Surrogate-model predictions for known or invented materials (not first-principles results).

At the ML-r2SCAN+rVV10 level, the (120) face of tetragonal GaB4P5 (No. 82) shows a surface energy per unit area of 1.88 J m-2.

According to ML-DFT-r2SCAN, the (100) surface of Ir2GeTe (Pmc21) has a surface energy per unit area of 0.81 J m-2.